BiCl2F (Immm, orthorhombic); ML-DFT (r2SCAN); electron–LO-phonon coupling constant αe: 3.66
GaTaF6 (P42/mcm, tetragonal); ML-DFT (r2SCAN); electron–LO-phonon coupling constant αe: 15.7
SrB5O7F3 (Cmc21, orthorhombic); ML-DFT (r2SCAN); electron–LO-phonon coupling constant αe: 2.66
Cs2InGaTe2Se2 (P64, hexagonal); ML-r²SCAN+rVV10 and r²SCAN; electron–LO-phonon coupling constant αe: 1.77